Estimated by a model fitted to DFT

| compound | theory | remark | result |
|---|---|---|---|
| Ca(111) on Au(100) | surrogate r2SCAN+rVV10 | - | work of separation per unit area 2.7 J m⁻² |
| P6/mmm La10Si8O3(10-10) on Pmmn Cu3Ge(100) | surrogate r2SCAN+rVV10 | - | work of separation per unit area 2.1 J m⁻² |
| Pm-3m YbIn(110) on Pm-3m YZn(110) | surrogate r2SCAN+rVV10 | - | work of separation per unit area 1.9 J m⁻² |
| P63/mmc Hf(10-10) on R-3m RbDyS2(10-11) | surrogate r2SCAN+rVV10 | this method failed a lab check: work of separation | work of separation per unit area 1.7 J m⁻² |
| TiH₂(101) on LaMg₃(111) | surrogate r2SCAN+rVV10 | - | work of separation per unit area 1.5 J m⁻² |
| P4/mmm MnPt(101) on Pnma Ir3Si4(100) | surrogate r2SCAN+rVV10 | - | work of separation per unit area 3.2 J m⁻² |
| Ta₃B₂(110) on PtAl(100) | surrogate r2SCAN+rVV10 | - | work of separation per unit area 3.8 J m⁻² |
| P6/mmm TaB2(10-12) on Immm LiC(011) | surrogate r2SCAN+rVV10 | this method failed a lab check: work of separation | work of separation per unit area 2 J m⁻² |
| MgBr₂(0001) on MnO₂(101) | surrogate r2SCAN+rVV10 | - | work of separation per unit area 0.2 J m⁻² |
| GaAs(100) on Mg₃Sb₂(0001) | surrogate r2SCAN+rVV10 | - | work of separation per unit area 1.1 J m⁻² |
| Cmc21 Y3GaO6(110) on P-3m1 SrMg2N2(10-11) | surrogate r2SCAN+rVV10 | - | work of separation per unit area 1.2 J m⁻² |
| Pt₆Si₅(001) on LaOS(201) | surrogate r2SCAN+rVV10 | this method failed a lab check: work of separation | work of separation per unit area 1.2 J m⁻² |
| Zn(0001) bonded to WB(112) (α-MoB type) | surrogate r2SCAN+rVV10 | this method has passed no lab check, and failed one on pairs that react | interface separation energy 2.2 J m⁻² |
| HfTe₃(001) on TaIr₃(100) | surrogate r2SCAN+rVV10 | - | work of separation per unit area 2.2 J m⁻² |
| SrF₂(110) on Sr₂TiO₄(110) | surrogate r2SCAN+rVV10 | - | work of separation per unit area 0.8 J m⁻² |
| Ac(100) on LuPO₄(110) | surrogate r2SCAN+rVV10 | this method failed a lab check: work of separation | work of separation per unit area 0.9 J m⁻² |
| I-43m Li3NbO4(110) on P-4m2 InGaAs2(100) [zincblende (110)] | surrogate r2SCAN+rVV10 | - | work of separation per unit area 0.6 J m⁻² |
| Ni(100) on Y₃TaO₇(010) | surrogate r2SCAN+rVV10 | this method failed a lab check: work of separation | work of separation per unit area 1.2 J m⁻² |
| Hf(101̄0) on Cr₅B₃(112) | surrogate r2SCAN+rVV10 | - | work of separation per unit area 5 J m⁻² |
| Au(001) bonded to Ta-terminated Ta₂AlC(0001) (211 MAX type) | surrogate r2SCAN+rVV10 | this method has passed no lab check, and failed one on pairs that react | interface separation energy 4.2 J m⁻² |
| Mg₂V₂O₇(001) on BaO₂H₂(001) | surrogate r2SCAN+rVV10 | - | work of separation per unit area 1.2 J m⁻² |
| LaSe(100) on NaI(100) | surrogate r2SCAN+rVV10 | this method failed a lab check: work of separation | work of separation per unit area 0.8 J m⁻² |
| Sc₂C(0001) on SnSe₂(0001) | surrogate r2SCAN+rVV10 | this method failed a lab check: work of separation | work of separation per unit area 3.1 J m⁻² |
| Sc₅Ge₃(101̄0) on TiB(001) | surrogate r2SCAN+rVV10 | - | work of separation per unit area 3.2 J m⁻² |